Values estimated by a neural network for known or invented materials (not calculations).

## orthorhombic LaAsTe(101)/tetragonal CaO₂(001) heterointerface
ML-r2SCAN+rVV10 with HSE06 band edges results
E_v(LaAsTe) - E_v(CaO₂): 2.6 eV